Within ML-r2SCAN, Y₁₆Si₉GeH₄ (space group Ima2, orthorhombic) is found to have an atomization energy per atom of 4.88 eV per atom.

Within ML-r2SCAN, calcium rhodium iridium silicide (CaRhIrSi₂) (space group I4̄m2, tetragonal) is found to have an atomization energy per atom of 5.86 eV per atom.

the Rh-Cu-Au compound Rh₃CuAu₂ (space group Pmma, orthorhombic) was studied in ML-r2SCAN, where its atomization energy per atom equals 4.44 eV per atom.

Within ML-r2SCAN, NaYP₂S₆ (space group P3̄1c, trigonal) is found to have an atomization energy per atom of 4.05 eV per atom.

Within ML-r2SCAN, the Zn-Ag-Sn-Pd compound Zn₃Ag₂SnPd₁₈ (space group R3m, rhombohedral) is found to have an atomization energy per atom of 3.86 eV per atom.

Within ML-r²SCAN+rVV10, the Cs-Zr-Sn-Mn compound Cs₃Zr₆Sn₂Mn₄ (space group C2/m, monoclinic) is found to have an atomization energy per atom of 4.01 eV per atom.

Within ML-r2SCAN, vanadium sulfide (VS) (space group P6̄m2, hexagonal) is found to have an atomization energy per atom of 4.92 eV per atom.

Within ML-r2SCAN, nickel sodium antimonide (Ni₂NaSb) (space group Cmcm, orthorhombic) is found to have an atomization energy per atom of 3.36 eV per atom.

Within ML-r2SCAN, Hf₁₂Sc₈P₆C₅N₉ (space group Pmmm, orthorhombic) is found to have an atomization energy per atom of 6.93 eV per atom.

the Ba-Zn-In compound Ba₂Zn₆In (space group P3̄m1, trigonal) was studied in ML-r²SCAN+rVV10, where its atomization energy per atom equals 2.08 eV per atom.

Mn₆SbP₃N₂ (space group R3m, rhombohedral) was studied in ML-r2SCAN, where its atomization energy per atom equals 3.90 eV per atom.

Within ML-r2SCAN, the Y-Pt-Bi compound Y₃Pt₁₂Bi (space group P4/mmm, tetragonal) is found to have an atomization energy per atom of 5.98 eV per atom.